Wherever a method is named below, the value is a machine-learned estimate of what it would give, not a calculation or measurement. Some random noise has been added.

Next is Ta2Si on SiGe(001) with interstitial Al at the interface (remark: an idealized interface), where ML-predicted r2SCAN puts the segregation energy per dopant atom at about -2.3 eV.
For the defect in Si made by adding the Zn_i defect to a complex of one vacancy and two Bi on adjoining lattice sites (remark: all defects neutral), ML-predicted HSE06 gives the binding energy of the added interstitial as about 3.61 eV.
The short answer is that the ML-predicted HSE06 neutral-pair binding energy (positive when the pair is more stable than its separate neutral parts) for As at a site normally held by Sb as a nearest neighbour of one Li atom in an interstitial position in GaSb (F-43m) is 0.0 eV.
For θ-Al2O3 with the Sc_i defect sitting right next to Mn occupying one Al site, the ML-predicted HSE06 pair binding energy (neutral charge states, negative if unbound) is 3.32 eV.
In this work, the relaxed interfacial work of separation for the TiN(001)/HfSi(111) (FeB structure) interface with 8.3 atoms of F per square nanometre (remark: this method has passed no lab check, and failed one on pairs that react) at the ML-predicted r2SCAN+rVV10 level is 1.3 J/m2.
If you need the binding energy (drop in energy from two distant neutral defects to one neutral pair) for one Pt atom adsorbed on the sheet in the first coordination shell of substitutional Se on the S site in monolayer MoS2, ML-predicted HSE06 gives 0.7 eV.
For a defect pair in quartz-type GeO2 with Ta at a site normally held by Ge next to Na at a site normally held by Ge, the ML-predicted HSE06 neutral binding energy (referenced to the two isolated neutral defects, positive if pairing is favoured) is 3.5 eV.
